Surrogate-model predictions

Q: What does ML-predicted r²SCAN+rVV10 give for P-3m1 SiTe2(01-11) on P-3m1 BaMg2Bi2(10-11) (remark: this method failed a lab check: work of separation)?
A: The work per unit area to separate the interface into two free surfaces is 0.3 J m⁻².

Task: estimate the ML-predicted r²SCAN+rVV10 result for Pd3P2S8(0001) (P-3m1) on MgAl2C2(0001) (P-3m1).
Answer: work per unit area to separate the interface into two free surfaces 0.4 J m⁻²

Task: estimate the ML-predicted r²SCAN+rVV10 result for Co(0001) (P63/mmc) on SnNb2O6(001) (C2/c) (remark: this method failed a lab check: work of separation).
Answer: work per unit area to separate the interface into two free surfaces 1.5 J m⁻²

Task: estimate the ML-predicted r²SCAN+rVV10 result for Sr3GeO(100) (Pnma) on Sc2S3(001) (Fddd).
Answer: work per unit area to separate the interface into two free surfaces 1.5 J m⁻²

Q: What does ML-predicted r²SCAN+rVV10 give for Dy(10-10) (P63/mmc) on ZrSi2(021) (Cmcm)?
A: The work per unit area to separate the interface into two free surfaces is 2.9 J m⁻².

Q: What does ML-predicted r²SCAN+rVV10 give for RuSi(100) (P213) on Ho2O2Se(0001) (P-3m1)?
A: The work per unit area to separate the interface into two free surfaces is 1.4 J m⁻².

Q: What does ML-predicted r²SCAN+rVV10 give for TiNb3O6(10-11) (R-3) on AlP(110) (F-43m)?
A: The work per unit area to separate the interface into two free surfaces is 1.3 J m⁻².

Q: What does ML-predicted r²SCAN+rVV10 give for YCu5(0001) (P6/mmm) on SrZn2As2(0001) (P-3m1) (remark: this method failed a lab check: work of separation)?
A: The work per unit area to separate the interface into two free surfaces is 1.8 J m⁻².

Task: estimate the ML-predicted r²SCAN+rVV10 result for Y-terminated YB2(11−21) (aluminium diboride type) with a Sr(001) overlayer (remark: this method has passed no lab check, and failed one on pairs that react).
Answer: reversible work per unit area to separate the interface into two free surfaces 1 J m⁻²

Q: What does ML-predicted r²SCAN+rVV10 give for ScS(100) (Fm-3m) on CaMoO4(101) (I41/a) (remark: this method failed a lab check: work of separation)?
A: The work per unit area to separate the interface into two free surfaces is 0.8 J m⁻².

Q: What does ML-predicted r²SCAN+rVV10 give for Fm-3m Au(111) on Pm-3m TmAu(100)?
A: The work per unit area to separate the interface into two free surfaces is 3.3 J m⁻².

Q: What does ML-predicted r²SCAN+rVV10 give for TaAs2(10-1) (C2/m) on MoGe2(100) (Pnma)?
A: The work per unit area to separate the interface into two free surfaces is 2.9 J m⁻².

Task: estimate the ML-predicted r²SCAN+rVV10 result for TiCoSb(110) (F-43m) on BaS(100) (Fm-3m).
Answer: work per unit area to separate the interface into two free surfaces 0.8 J m⁻²

Q: What does ML-predicted r²SCAN+rVV10 give for Cu3Ge(100) (Pmmn) on Nb5N6(10-12) (P63/mcm)?
A: The work per unit area to separate the interface into two free surfaces is 1.9 J m⁻².

Task: estimate the ML-predicted r²SCAN+rVV10 result for Cd(0001) on B2O3(01−11) (trigonal boria structure) (remark: this method failed a lab check: a work of adhesion's change between two substrates).
Answer: reversible work per unit area to separate the interface into two free surfaces 0.2 J m⁻²

Q: What does ML-predicted r²SCAN+rVV10 give for Pt3Te4(0001) (R-3m) on LaSn3(111) (Pm-3m)?
A: The work per unit area to separate the interface into two free surfaces is 0.9 J m⁻².

Task: estimate the ML-predicted r²SCAN+rVV10 result for Ti2C(100) (Fd-3m) on Ca2PI(10-14) (R-3m) (remark: this method failed a lab check: work of separation).
Answer: work per unit area to separate the interface into two free surfaces 1 J m⁻²

Q: What does ML-predicted r²SCAN+rVV10 give for P42/nmc Zn3P2(001) on Pnma CaZrO3(010)?
A: The work per unit area to separate the interface into two free surfaces is 1 J m⁻².

Task: estimate the ML-predicted r²SCAN+rVV10 result for PaN(100) (Fm-3m) on NbRu(101) (P4/mmm).
Answer: work per unit area to separate the interface into two free surfaces 3.3 J m⁻²

Task: estimate the ML-predicted r²SCAN+rVV10 result for YSb(100) (Fm-3m) on Ir(111) (Fm-3m).
Answer: work per unit area to separate the interface into two free surfaces 2.8 J m⁻²

Task: estimate the ML-predicted r²SCAN+rVV10 result for R-3m As(0001) on R-3m Sr2NBr(0001) (remark: this method failed a lab check: work of separation).
Answer: work per unit area to separate the interface into two free surfaces 0.2 J m⁻²

Task: estimate the ML-predicted r²SCAN+rVV10 result for TiAl(101) on PbF2(111) (fluorite structure) (remark: this method failed a lab check: a work of adhesion's change between two substrates).
Answer: reversible work per unit area to separate the interface into two free surfaces 1.3 J m⁻²

Task: estimate the ML-predicted r²SCAN+rVV10 result for K2S3(110) (Cmc21) on GaSb(110) (F-43m).
Answer: work per unit area to separate the interface into two free surfaces 0.3 J m⁻²

Q: What does ML-predicted r²SCAN+rVV10 give for NbB2(10-11) (P6/mmm) on Pa(110) (I4/mmm)?
A: The work per unit area to separate the interface into two free surfaces is 3.6 J m⁻².